Estimated by a model fitted to DFT

formula  space group  system  theory  migration barrier [eV]
3C-SiC  F-43m  phosphorus diffusing interstitially, -1 charge state  ML-predicted r2SCAN  1.59